Machine-learning estimates, not calculations

Formula  Method  Remark  Work of separation [J/m²]
orthorhombic Pd3S(001)/cubic PdCu3(110) junction  ML-estimated r2SCAN+rVV10  -  3.24
bcc Na(100)/bcc Nb(111) junction  ML-estimated r2SCAN+rVV10  -  1.26
tetragonal HfO2(001)/monoclinic InTaO4(010) junction  ML-estimated r2SCAN+rVV10  -  2.13
tetragonal AlGaAs2(112) [zincblende (110)]/rhombohedral NaInSe2(10-14) junction  ML-estimated r2SCAN+rVV10  -  0.61
fluorite-type PrH2(111)/tetragonal Nb4O5(201) junction  ML-estimated r2SCAN+rVV10  -  1.85
monoclinic Nb2Se(001)/tetragonal Ti5Si4(100) junction  ML-estimated r2SCAN+rVV10  -  2.13
interface between Zn(0001) and LiTaO3(11−20)  ML-estimated r2SCAN+rVV10  this method failed a lab check: a work of adhesion's change between two substrates  0.57
B2 TiTc(111)/orthorhombic HfSi(001) junction  ML-estimated r2SCAN+rVV10  -  4.48